# Values estimated by a neural network for known or invented materials (not first-principles results)

- Fr2CdAs2At2S (Cmcm): ML-r²SCAN+rVV10 incompressibility K 19 GPa
- In0.0625Al0.5625Ga0.375As/MgS on GaAs(001): ML-HSE06 + SOC estimated band gap E_g of MgS 4.50 eV